# Values estimated by a neural network for possibly hypothetical materials (not simulated directly)

| Formula | Symmetry | System | Theory | Remark | Result |
|---|---|---|---|---|---|
| krieselite (Al2GeO4F2) | - | N_{O} defect | ML-r2SCAN with HSE06 band edges | further charges may be stable | (0/-1) charge transition level above the VBM 3.38 eV |
| KRb3LiSc2BrO5 | R3m, rhombohedral | N_{O} defect | ML-HSE06 | further charges may be stable | (0/-1) charge transition level above the VBM 2.28 eV |
| CuMgVO4 | Cmcm, orthorhombic | Al_{Mg} defect | ML-r2SCAN with HSE06 band edges | further charges may be stable | (+1/0) charge transition level above the VBM 1.77 eV |
| Lu4GeTe2S6 | P21/c | (001) surface | ML-r²SCAN | - | surface energy 0.38 J/m^2 |
| Sc4Rh2Ga | R-3m, rhombohedral | (11-23) surface | ML-r²SCAN | - | electron work function 3.32 eV |
| MgTiGa3BN6 | P-1, triclinic | - | ML-r²SCAN | - | shear modulus 91 GPa |
| Mg2ScTi2Al7N12 | I222, orthorhombic | Ni_{Mg} defect | ML-r2SCAN with HSE06 band edges | further charges may be stable | (0/-1) charge transition level above the VBM 2.97 eV |
| RhSnF5 | P21/c | (10-2) surface | ML-r²SCAN | - | ionization potential (IP) 6.34 eV |